Note: every value here is a machine-learned estimate of the named method's result; none was calculated or measured. Some random noise has been added.

Going by surrogate r2SCAN, the bulk-to-interface transfer energy (dopant energy at the best interface site minus that in the semiconductor) for Te on the Si sublattice at the Na (bcc)/Si(110) interface (remark: an idealized interface) should be about -2.47 eV.
Question: For In on the Si sublattice at the plane of contact between ScGa (relaxed from COD 2310243) and SiGe(110) (remark: an idealized interface), what is the minimum segregation energy (interface minus semiconductor interior, at the most favourable site) in surrogate r2SCAN? Answer: -1.0 eV.
Evaluating the bulk-to-interface segregation energy for a substitutional Be atom at the interface between Rh2Si and SiGe(001) (remark: an idealized interface) with surrogate r2SCAN gives -0.7 eV.
The surrogate r2SCAN segregation energy (minimum dopant energy over interface sites minus its energy within the semiconductor) for a single Al atom replacing Si at the interface between amorphous HfTiO4 and Si(001) (remark: an idealized interface; a learned potential made the glass) is -0.8 eV.
For the F_i defect at the boundary between Si(111) and a film of Yb3Ge5 (AlB2 type with ordered vacancies) (remark: an idealized interface), the segregation energy (best interface site versus semiconductor bulk, negative values favour pile-up) at the surrogate r2SCAN level of theory is about -2.2 eV.
Surrogate r2SCAN predicts the segregation energy (final minus initial energy as the dopant leaves the semiconductor interior for the best interface site) for an interstitial Sc atom located at the Si(001)/TiAl2 (relaxed from COD 1528043) boundary (remark: an idealized interface) to be about -2.44 eV.
Going by surrogate r2SCAN, the interface segregation energy (referenced to the dopant inside the semiconductor, negative if the best interface site attracts it) for an interface between Mo3Ge and Si(111) containing Te on the Si sublattice (remark: an idealized interface) should be about -1.3 eV.
The surrogate r2SCAN dopant segregation energy (best interface site relative to the semiconductor interior, negative if the interface is preferred) for a single O interstitial at the plane of contact between Pt3In and Si(110) (remark: an idealized interface) is -0.4 eV.
For the segregation energy (best interface site versus semiconductor bulk, negative values favour pile-up) of one Zr atom in an interstitial position at the plane of contact between Mg and Ge(001) (remark: an idealized interface), surrogate r2SCAN yields -1.7 eV.
Checked the surrogate r2SCAN interface segregation energy (lowest-energy interface site minus semiconductor bulk site) for a single N interstitial where Sr meets Si(111) (remark: an idealized interface) and got -2.21 eV.
Entry for the Sc/Si(001) heterointerface hosting C on a host lattice site (remark: an idealized interface): surrogate r2SCAN interface segregation energy = -0.9 eV.
Method: surrogate r2SCAN; property: segregation energy (energy change on moving the dopant from inside the semiconductor to its most stable interface site); structure: Nb at an interstitial site where Zr2Ag (relaxed from COD 1509570) meets Si(001) (remark: an idealized interface); value: -2.2 eV.
The entry for the Fe interstitial at the plane of contact between C49-TiSi2 and SiGe(110) (remark: an idealized interface) records the surrogate r2SCAN segregation energy (final minus initial energy as the dopant leaves the semiconductor interior for the best interface site) as -3.3 eV.
What does surrogate r2SCAN give for the dopant segregation energy of a single W interstitial at the interface of Ni3Sb on Si(111) (remark: an idealized interface)? about -2.6 eV.
The value we adopt for the surrogate r2SCAN bulk-to-interface segregation energy of a single N interstitial at the NbGe2 (CrSi2 type)/Si(110) interface (remark: an idealized interface) is -1.0 eV.
Note on F at an interstitial site at the plane of contact between Tl and SiGe(110) (remark: an idealized interface): solute segregation energy (energy with the dopant at its preferred interface site less that with it in the semiconductor) with surrogate r2SCAN is about -1.9 eV.
The interfacial segregation energy (energy at the preferred interface site, taking the semiconductor interior as zero) for substitutional Be on the Si site located at the Si(001)/Zr5Ge3 boundary (remark: an idealized interface), according to surrogate r2SCAN, is about -2.1 eV.
With the surrogate r2SCAN functional, the interfacial segregation energy for Hf3Si2 on Si(001) with interstitial Pt at the interface (remark: an idealized interface) works out to about -2.1 eV.
